These calculated values have been blurred a little, so none is exact

[approximate HSE06] rock-salt MgO, single B atom replacing Mg immediately neighbouring a vacant Mg site: binding energy (positive if they attract) (Fermi level at mid-gap) = 1.92 eV
[approximate HSE06] diamond, Mg_C-Si_C complex: binding energy (positive if they attract) (Mg_C(0) + Si_C(0) → Mg_C–Si_C(0)) = 2.46 eV
[approximate HSE06] 4H-SiC, scandium in place of one silicon atom beside a B_C substitution (remark: B_C–Sc_Si can rearrange into a lower defect): -1/-2 ionization level above the VBM = 2.21 eV
[approximate HSE06] sapphire (Al2O3), substitutional Ga on the Al site and a vacancy left by a missing O atom side by side: ε(0/-1) − E_V = 7.56 eV
[approximate HSE06] wurtzite AlN (space group P63mc), Hf atom occupying an Al site next to a vacancy on the N site: E(+3/+2) − E_VBM = 0.17 eV
[approximate HSE06] hexagonal GaN, Cd_Ga-Zn_Ga pair: transition level above valence band (-1/-2) = 1.16 eV
[approximate r2SCAN] litharge-type SnO, Pd in interstitial configuration carrying total charge 0: migration enthalpy (within the (0 0 1) plane) = 0.29 eV
[approximate HSE06] 2H-MoS2 (space group P63/mmc), F atom occupying a S site next to O on the S site: binding energy when E_F lies at mid-gap = 0.31 eV
[approximate HSE06] cubic InP (space group F-43m), 1NN complex of Mg on the In sublattice with Mg at a site normally held by In (remark: the host may rearrange around Mg_In–Mg_In(0)): binding energy (positive if they attract) (between neutral defects) = 0.12 eV
[approximate HSE06] β-Si3N4, nearest-neighbor pair of a V_N vacancy and substitutional Mg on the Si sublattice: -2/-3 level below the conduction band minimum = 1.08 eV
[approximate HSE06] Si-I, substitutional Al on the Si sublattice paired with interstitial Si (remark: Al_Si–Si_i(+1) has rearranged away from the named sites): binding energy (positive if they attract) (Al_Si(-1) + Si_i(+2) → Al_Si–Si_i(+1)) = 1.91 eV
[approximate HSE06] β-Ga2O3, Ca on Ga's site next to a vacancy of O: transition level for +2/+1 relative to the VBM = 0.34 eV
[approximate HSE06] wurtzite ZnO, nearest-neighbor pair of a H_i interstitial and a nitrogen atom occupying an oxygen site: binding energy (positive if they attract) (Fermi level at mid-gap) = 1.49 eV
[approximate HSE06] HfO2 (space group Pca21), C on O's site next to C on O's site (remark: the host may rearrange around C_O–C_O(+8); C_O–C_O(+8) may not be converged; the host may rearrange around C_O(+4); a level of C_O–C_O may be missing): energy gain upon C_O(+4) + C_O(+4) → C_O–C_O(+8) = -0.92 eV
[approximate r2SCAN] WSe2, Zr on interstitial sites with charge +2, bulk 2H, unpaired electrons: 2 (remark: r2SCAN's barrier changed by -0.15 eV from the smaller supercell to the larger, so it may not be converged in the cell's size): activation energy for migration (within the (0 0 1) plane) = 1.54 eV
[approximate HSE06] 2H-WS2, single N atom replacing S next to a vacancy on the W sublattice (remark: N_S–v_W(-3) may not be converged): ε(-2/-3) measured down from the conduction band edge = -0.01 eV
[approximate HSE06] germanium, first-neighbour pair formed by substitutional In on the Ge site and Si at a site normally held by Ge: energy released by the reaction In_Ge(-1) + Si_Ge(0) → In_Ge–Si_Ge(-1) = 0.22 eV
[approximate HSE06] zinc-blende ZnSe, N occupying one Se site directly beside Cl occupying one Se site: binding energy of the neutral pair = 3.25 eV
[approximate HSE06] anatase (TiO2), first-neighbour pair formed by the N-on-O substitution and F occupying one O site (remark: F_O–N_O(+6) has rearranged away from the named sites; F_O–N_O(+6) may not be converged): ε(+6/0) above the valence band maximum = 1.93 eV
[approximate HSE06] alpha-quartz SiO2, S_O-Na_i complex: energy of the 0/-1 transition above the valence band top = 5.7 eV
[approximate HSE06] monoclinic ZrO2, Nb_Zr substitution next to Sr substituting for Zr (remark: the host may rearrange around Nb_Zr–Sr_Zr(+1); the host may rearrange around Sr_Zr(0)): binding energy (positive if they attract) (Nb_Zr(+1) + Sr_Zr(0) → Nb_Zr–Sr_Zr(+1)) = 0.21 eV
[approximate HSE06] InGaZnO4 (space group P2/m), complex of the Zn-on-Ga substitution and a vacancy on the O sublattice at nearest-neighbour separation, an ordered alloy: depth of the +1/-1 level below the CBM = -0.09 eV
[approximate HSE06] HfSiO4 (space group I41/amd), Al migration by the interstitial mechanism, zircon-type, charge +1: long-range migration barrier (in all three dimensions) = 1.95 eV
[approximate HSE06] zinc-blende ZnS, V_S-V_Zn pair: charge-neutral pair binding energy = 3.54 eV
[approximate HSE06] bulk hexagonal BN, substitutional Mg on the B site and substitutional N on the B site side by side (remark: N_B(+2) may not be converged): binding energy (positive if they attract) (Fermi level at the valence band's top) = 1.55 eV
[approximate HSE06] zinc-blende GaSb, nearest-neighbour pair of the Te-on-Sb substitution and an empty Ga lattice site: E_B (neutral) = 1.45 eV
[approximate HSE06] hexagonal La2O3 (space group P-3m1), Si replacing a La atom beside F at an O site (remark: some electrons of F_O–Si_La(-5) may be the host's own; F_O–Si_La(-5) may not be converged; the host may rearrange around F_O–Si_La(-5)): fixed-charge binding energy for F_O(-1) + Si_La(-1) + 3 e⁻ → F_O–Si_La(-5) = 2.06 eV
[approximate HSE06] zinc-blende BAs, B vacancy and substitutional Si on the As site on neighbouring sites (remark: at or just beyond a band edge in HSE06): CBM-referenced depth of ε(+1/0) = 2.07 eV
[approximate r2SCAN] Y3Al5O12 (space group Ia-3d), Cl migration by the interstitial mechanism, garnet, charge +1: migration energy (in all three dimensions) = 1.32 eV
[approximate HSE06] zinc-blende CdTe, H interstitial beside the Te vacancy: fixed-charge binding energy for v_Te(+2) + H_i(+1) → v_Te–H_i(+3) = -0.4 eV
[approximate HSE06] rhombohedral LaAlO3 (space group R-3c), La vacancy immediately neighbouring N occupying one O site: +2/+1 ionization level above the VBM = 1.06 eV
[approximate HSE06] Hf0.5Zr0.5O2 in hafnia's polar orthorhombic form, with Hf and Zr in alternate (001) planes, Y occupying one Zr site with the W_Hf substitutional defect as its nearest neighbour (remark: some electrons of W_Hf–Y_Zr(-4) may be the host's own; some electrons of W_Hf–Y_Zr(-5) may be the host's own): (-4/-5) level measured from the valence band maximum = 5.15 eV